Machine-learned estimates follow: all values approximate what the named method would give, and none is a calculation or measurement. Some random noise has been added.

The ML-predicted HSE06 data give the pair binding energy (energy of the isolated neutral defects minus that of the neutral pair) for the nearest-neighbour configuration of P substituting for Si and the Fe_Ge substitutional defect in SiGe, ordered as zinc blende (the real alloy is random) as 1.90 eV.
What does ML-predicted HSE06 give for the pair binding energy of substitutional La on the Si site immediately neighbouring Te on the Si sublattice in Si (remark: all defects neutral)? about 3.0 eV.
For reference, the ML-predicted r2SCAN interfacial segregation energy (energy at the preferred interface site, taking the semiconductor interior as zero) for the amorphous ScTaO4/Si(001) interface with an interstitial H atom (remark: an idealized interface; a learned potential made the glass) is -1.0 eV.
Evaluating the relaxed adhesion energy (work per area to split the interface, minimized over which surface keeps the impurity) for Rh(111) deposited over 8.1e14 atoms/cm² of Mn on Si-ended La2SiO5(010) (X1 oxyorthosilicate structure) (remark: this method failed a lab check: a work of adhesion's change between two substrates) with ML-predicted r2SCAN+rVV10 gives 1.7 J/m2.
The ML-predicted HSE06 result for the neutral-pair binding energy (positive when the pair is more stable than its separate neutral parts) of SiGe containing an interstitial S atom and Nb at a site normally held by Ge as nearest neighbours is 2.5 eV.
